Predictions of a model fitted to DFT for possibly hypothetical materials:

At the ML-r2SCAN level, Li2WTe4O12 (space group C2/c) shows a r2SCAN electronic dielectric constant of 4.28.
At the ML-r²SCANh level, LiAl3As2S2 (space group No. 115) shows a high-frequency dielectric constant of 5.66.